ML estimates for real and hypothetical materials:

ML-r2SCAN meta-GGA predicts that a Ni₂Ge/AlN(0001) stack has an interfacial energy γ of 2.2 J/m^2. ML-r2SCAN+rVV10 with HSE06 band edges predicts that a ZrSiSe contact to monolayer PbI₂ (remark: this method failed a lab check) has an n-type Schottky barrier height of 0.7 eV. ML-r2SCAN+U gives Pb/Te site exchange in Pb₂MnTeO₆ (space group C2/m) (charge: 0) a swap energy ΔE_swap for two nearby atoms of 2.8 eV. ML-r2SCAN+rVV10 gives CuInSe₂(103) with a Ge₂ON₂(100) overlayer (remark: this method failed a lab check) a work of separation of 2.0 J/m^2.